crystal	symmetry	functional	result
CaUO3	P2/m	ML-r2SCAN meta-GGA	net magnetization 0.215 μB per atom
La2CoPuO6	Fm-3m	ML-r2SCAN meta-GGA	spacing between the uppermost valence band and the next one of like spin 0.046 eV